ML estimates for possibly hypothetical materials (not simulated directly).

formula, space group, theory, largest longitudinal d [pC/N]
W₂Mg₃LaN₇, "P1, No. 1", ML-r2SCAN, 13.9
HgSn₂GeSeS₃, "Cm, No. 8", ML-r2SCAN, 38.7
LaIn₂YO₆, "R3, No. 146", ML-r2SCAN, 3.6
In₃MgEu₃SiSb₄As₄, "I2₁2₁2₁, No. 24", ML-r2SCAN, 2.4
SnMgAg₂S₄, "P4̄2m, No. 111", ML-r2SCAN, 7.8
NiZnHfO₄, "Pmn2₁, No. 31", ML-r2SCAN, 3.2
MnCaTeO₆, "P312, No. 149", ML-r2SCAN+U and HSE06, 1.9
In4FeOS6, P63mc, ML-r2SCAN and HSE06, 7.2
AgIn5S8, P-42m, ML-r2SCAN+rVV10 and r2SCAN, 8.4
CaYbCN₂I₂, "Cm, No. 8", ML-r2SCAN, 3.2
TlLi₄SbO₆, "C2, No. 5", ML-r2SCAN, 8.9
AlBi₂YO₆, "R3, No. 146", ML-r2SCAN, 92.5